Learned estimates of DFT results for known or invented materials (not calculations):

ML-DFT (r2SCAN) gives MgCo12B6 (space group R-3m) a product of electrical resistivity ρ and carrier mean free path λ of 18.1 ×10⁻¹⁶ Ω m².

ML-DFT (r2SCAN) gives Mg2Pd4ScSb (space group R-3m) a product of electrical resistivity ρ and carrier mean free path λ of 15.9 ×10⁻¹⁶ Ω m².

ML-DFT (r2SCAN) predicts that YMnOsSb2 (space group I-4m2) has a product of electrical resistivity ρ and carrier mean free path λ of 27.5 ×10⁻¹⁶ Ω m².

ML-DFT (r2SCAN) gives YAu6Ga4 (space group P-6m2) a product of electrical resistivity ρ and carrier mean free path λ of 15.0 ×10⁻¹⁶ Ω m².

ML-r2SCAN+rVV10 predicts that Sr4Sn8Sb3As (space group P3) has a product of electrical resistivity ρ and carrier mean free path λ of 128 ×10⁻¹⁶ Ω m².

ML-DFT (r2SCAN) predicts that Y2Hf3Cr3Si7 (space group P3m1) has a product of electrical resistivity ρ and carrier mean free path λ of 48.5 ×10⁻¹⁶ Ω m².

ML-DFT (r2SCAN) gives AuLa8Ir2 (space group C2/m) a product of electrical resistivity ρ and carrier mean free path λ of 30.0 ×10⁻¹⁶ Ω m².

ML-DFT (r2SCAN) predicts that LuIr4H4 (space group P42/nmc) has a product of electrical resistivity ρ and carrier mean free path λ of 13.3 ×10⁻¹⁶ Ω m².

ML-DFT (r2SCAN) gives AlZn5 (space group P-62m) a product of electrical resistivity ρ and carrier mean free path λ of 9.5 ×10⁻¹⁶ Ω m².

ML-DFT (r2SCAN) gives Zr9Nb2Fe5Ir (space group P2/m) a product of electrical resistivity ρ and carrier mean free path λ of 18.5 ×10⁻¹⁶ Ω m².

ML-DFT (r2SCAN) gives MgCu6Sb (space group P4/mmm) a product of electrical resistivity ρ and carrier mean free path λ of 11.0 ×10⁻¹⁶ Ω m².

ML-r2SCAN+rVV10 predicts that Pd2Cd3 (space group P2/m) has a product of electrical resistivity ρ and carrier mean free path λ of 12.7 ×10⁻¹⁶ Ω m².